Approximate values: calculated results with some random noise added.

System: Sb_{i} migration in O2Sn (P42/mnm, rutile, q = +3); functional: approximate r²SCAN; migration barrier (along [1 -1 0]): about 1.81 eV.
When the interface of AlSb with InxGa1−xSb (x = 0.3125), coherently strained to (001)-oriented In0.3125Ga0.6875Sb is treated with approximate HSE06 + spin-orbit coupling, the hole barrier from the first layer into the second is about -0.40 eV.
For a system consisting of GaP/AlP0.875Sb0.125 on GaP(001), the approximate HSE06 + spin-orbit coupling hole barrier from the first layer into the second is about 0.00 eV.
Approximate r²SCAN predicts the migration barrier (within the (0 0 1) plane) for Ta_{i} migration in OZn (q = +5) (remark: In r2SCAN a form with the displaced host atom further from the guest, or the host further rearranged, lies up to 0.8 eV below the lowest compact form) to be 1.14 eV.
Approximate r²SCAN (VASP, on a learned potential's structure, cutoff ev: 450, mesh ang: 32) | a Σ11(113) grain boundary in Ir with Si for its tight atom | segregation energy per defect | about -0.60 eV
